Machine-learning estimates, not calculations

| compound | space group | system | functional | result |
|---|---|---|---|---|
| monoclinic ordered Hf$_{0.5}$Zr$_{0.5}$O$_{2}$ | Pc, #7 | magnesium–rhenium complex (Mg$_\text{Hf}$–Re$_\text{Hf}$), long-range-ordered alloy | estimated hybrid DFT (HSE06) | pair binding energy (Mg$_\text{Hf}^{-2}$ + Re$_\text{Hf}^{-3}$ -> (Mg$_\text{Hf}$–Re$_\text{Hf}$)$^{-5}$, energy released on pairing) -0.68 eV |
| zinc-blende boron nitride | - | lanthanum–oxygen complex (La$_\text{B}$–O$_\text{N}$) | ML-estimated hybrid DFT (HSE06) | pair binding energy (neutral defects, energy released on pairing) 2.07 eV |
| beta-trisilicon tetranitride | - | iodine–scandium complex (I$_\text{N}$–Sc$_\text{Si}$) | ML-hybrid DFT (HSE06) | pair binding energy (I$_\text{N}^{+2}$ + Sc$_\text{Si}^{-1}$ -> (I$_\text{N}$–Sc$_\text{Si}$)$^{+1}$, energy released on pairing) 1.8 eV |
| zinc-blende Si$_{0.5}$Ge$_{0.5}$ | F-43m, #216 | tin–copper complex (Sn$_\text{Ge}$–Cu$_\text{i}$), long-range-ordered alloy | ML-estimated hybrid DFT (HSE06) | pair binding energy (neutral defects, energy released on pairing) 0.11 eV |
| diamond cubic elemental silicon | Fd-3m, #227 | bismuth–copper complex (Bi$_\text{Si}$–Cu$_\text{i}$) | estimated hybrid DFT (HSE06) | pair binding energy (Fermi level at the conduction band minimum, energy released on pairing) 0.31 eV |
| zinc-blende gallium monoarsenide | - | indium–cobalt complex (In$_\text{Ga}$–Co$_\text{i}$) | estimated hybrid DFT (HSE06) | pair binding energy (neutral defects, energy released on pairing) 0 eV |
| wurtzite ZnO | P63mc | Cl on O's site next to interstitial N | ML-estimated hybrid DFT (HSE06) | pair binding energy (neutral defects, energy released on pairing) 1.32 eV |
| monoclinic hafnium(IV) oxide | - | zirconium–hydrogen complex (Zr$_\text{Hf}$–H$_\text{i}$) | ML-hybrid DFT (HSE06) | pair binding energy (neutral defects, energy released on pairing) 0.21 eV |